# Surrogate-model predictions for possibly hypothetical materials

Formula	Space group	Functional	Static dielectric constant
BiIn2TlS5	C2, #5	ML-r2SCAN and HSE06	29
AgSbTeO6	P-31c	ML-r2SCAN meta-GGA	9
bismuth nickel manganese oxide (Bi2NiMnO6)	P21/c, #14	ML-r2SCAN+U and HSE06	53
HgCrO4	Cmcm	ML-r2SCAN meta-GGA	11